Task: estimate the ML-r2SCAN+rVV10 result for non-crystalline Ge57Te26Se17 (remark: a learned potential made the glass).
Answer: formation energy E_f 0.04 eV atom⁻¹

Task: estimate the ML-r2SCAN+rVV10 result for amorphous P84Al16 oxide (remark: a learned potential made the glass).
Answer: formation energy E_f -2.42 eV atom⁻¹